# Values estimated by a neural network for known or invented materials

In0.25Ga0.75Sb/GaAs on Al0.125Ga0.875Sb(110) by ML-HSE06 + spin-orbit coupling (remark: this method failed a lab check) -> ΔE_v (In0.25Ga0.75Sb relative to GaAs) 0.41 eV
Th2HgC (10-17) (R3m) by ML-r2SCAN meta-GGA -> surface energy 0.99 J m⁻²
MoSSe monolayer (Se side down) supported on Cu3Au(111) by ML-r2SCAN+rVV10 -> unrelaxed work of separation W_sep 0.75 J m⁻²
Ga3AlAs4 (P-43m), H interstitial (H_i) by an ML model of the study of a defect (r2SCAN+rVV10, against HSE06's band edges) (remark: further charges may be stable) -> mid-gap defect formation energy in the most favourable chemical-potential limit 2.18 eV
LiLaPd6B (Pnnm) by ML-r2SCAN meta-GGA -> shear modulus 44.8 GPa
Ga2AsSb(110) contacted by Hf2Au by ML-r2SCAN with HSE06 band edges (remark: this method failed a lab check) -> n-SBH -0.01 eV
Na2MgF4 (310) (Fd-3m) by ML-r2SCAN meta-GGA -> ionization energy 7.36 eV
BL NbRuSe4 by ML-r2SCAN+rVV10 (remark: this method failed a lab check) -> ideal work of separation 0.371 J m⁻²
TaO(BO3) (Imma) by ML-r2SCANh -> electronic part of the relative permittivity (ε_el) 3.85
Tb2Au2In (P4/mbm), neutral Au vacancy (V_Au), Au-rich by ML-r2SCAN meta-GGA -> ΔE_f 1.75 eV
Ba2Al2SnGeO5 (R32) by ML-G0W0 with spin-orbit coupling -> predicted bandgap 2.41 eV
TeO2(100) [P41212] on an InSe(0001) [P63/mmc] substrate by ML-r2SCAN+rVV10 with HSE06 band edges -> ΔE_v (TeO2 relative to InSe) -0.71 eV
Cr3SnC (Pm-3m), (310) surface by ML-DFT (PBEsol) -> surface energy 2.23 J m⁻²
melt-quenched amorphous Ta20.1Bi5.8Pb4.5Ti1.9O67.5 by ML-r2SCAN meta-GGA (remark: a learned potential made the glass) -> ε(0) 22.3
CrZn3 (Fm-3m) by ML-r2SCAN, quasi-harmonic to first order -> α_V/3 at 300 K (r2SCAN) 19.9 ×10⁻⁶ K⁻¹
AlN(0001) contacted by InP3 by ML-r2SCAN with HSE06 band edges (remark: this method failed a lab check) -> n-SBH 2.23 eV